Output of a DFT surrogate for materials that may not exist (not first-principles results):

Formula & Symmetry & System & Method & Remark & Result \\
\hline
orthorhombic Ac$_{4}$Ge$_{3}$ & #38 & - & ML-r2SCAN & - & modulus of rigidity (G) 25.2 GPa \\
Y2InTe4 & P3m1 & Te migration by the vacancy mechanism, path: the easiest & ML-r2SCAN on a learned potential's paths & - & migration energy ΔE$_{m}$ 1.18 eV \\
(31$\bar{1}$) monoclinic CuIrS$_{2}$ surface & #12 & from the bulk band edges & ML-HSE06 & - & VBM depth below vacuum 5.76 eV \\
K–Si–Ti–O glass (19.9 at.% K, 18.6 at.% Si, 4.8 at.% Ti and 56.7 at.% O) & - & - & ML-r2SCAN+rVV10 & a learned potential made the glass & mass density (ρ) 2.44 g/cm3 \\
Sc19Al2As6Se6S2 & Pc & (010) surface & ML-RPBE & - & DFT-RPBE adsorption energy E$_{ads}$ of H -0.84 eV \\
GaTeCl & Pnnm & Pt on Ga's site & ML-r2SCAN+rVV10 with HSE06 band edges & further charges may be stable & acceptor ionization energy (0/−) 1.46 eV \\
rhombohedral Be$_{4}$GeMg$_{3}$Te$_{9}$ & #160 & - & ML-G0W0 with spin-orbit coupling & - & estimated electronic band gap 0.80 eV \\
TmMn4Al9V2Mo & P21/m & - & ML-r2SCAN & - & E$_{f}$ -0.31 eV atom⁻¹ \\
cubic BaTe (100) on an orthorhombic Sr$_{2}$SnS$_{4}$ (010) substrate & - & - & ML-r2SCAN+rVV10 & this method failed a lab check & work of separation W$_{sep}$ 0.50 J m⁻² \\
zircon-type TaBO$_{4}$ (100)/cubic K$_{2}$PdCl$_{6}$ (111) heterostructure & - & - & ML-r2SCAN+rVV10 with HSE06 band edges & - & valence band offset ΔE$_{v}$ (positive if lower in K$_{2}$PdCl$_{6}$) -0.61 eV \\
monolayer InSe on Pd(100) & - & - & ML-r2SCAN+rVV10 with HSE06 band edges & this method failed a lab check & Schottky barrier Φ$_{n}$ 0.65 eV \\
crystalline RuMo deposited on a-Al$_{2}$O$_{3}$ & - & - & ML-r2SCAN & a learned potential made the glass & unrelaxed W$_{ad}$ 2.27 J m⁻² \\
tetragonal Cr$_{2}$Pd$_{9}$Zn & #123 & - & ML-r2SCAN & - & E$_{f}$ -0.22 eV atom⁻¹ \\
Ge–Y–P–O glass (17.3 at.% Ge, 8 at.% Y, 8 at.% P and 66.7 at.% O) & - & - & ML-r2SCAN+rVV10 & a learned potential made the glass & mass density (ρ) 3.97 g/cm3 \\
Sc3Hg2Br7 & C2/m & - & ML-r2SCAN+rVV10 & - & effective mass of holes 1.15 mₑ \\
ε-Cu$_{15}$Si$_{4}$ (100) on top of rhombohedral ZnSnF$_{6}$ (01$\bar{1}$2) & - & - & ML-r2SCAN+rVV10 with HSE06 band edges & this method failed a lab check & Schottky barrier Φ$_{n}$ 0.32 eV \\
NaCTaO$_{5}$ & C2/c & (101) slab & ML-r2SCAN & - & surface energy σ 0.68 J m⁻² \\
monolayer GaSe on Nb2CS2 & - & - & ML-r2SCAN+rVV10 & - & work per unit area to rigidly separate the interface 0.28 J m⁻² \\
(111) cubic Co$_{2}$PdS$_{4}$ surface & #227 & - & an ML model of the study of adsorption in HSE06+D4 (starting from r2SCAN+rVV10's structures) & - & ΔE$_{ads}$ of O (HSE06-D4) 1.26 eV \\
tetragonal As$_{2}$CaO$_{8}$Th & #119 & - & ML-r2SCAN & - & static dielectric constant ε$_{0}$ 10.3 \\
tetragonal MgMnPd$_{6}$ & #123 & - & ML-r2SCAN & - & modulus of rigidity (G) 50 GPa \\
tetragonal BaO$_{4}$S & #88 & T/K = 300 & ML-r2SCAN & - & phonon thermal conductivity of the isotopically pure crystal 1.92 W/(m·K) \\
a-GaPO$_{4}$/4H-SiC stack & - & - & ML-r2SCAN with hybrid band edges & a learned potential made the glass; this method failed a lab check & conduction band offset (GaPO$_{4}$ relative to 4H-SiC) 1.90 eV \\
orthorhombic Cu$_{2}$Ge$_{2}$Sr & #25 & - & ML-r2SCAN & - & room-temperature resistivity 17.7 μΩ cm \\